Table 1. Selected properties of B7Nb3Ni4. ML-estimated electrical resistivity: 26 μΩ-cm
Table 1. Selected properties of EuBNi3. ML-estimated electrical resistivity: 180 μΩ-cm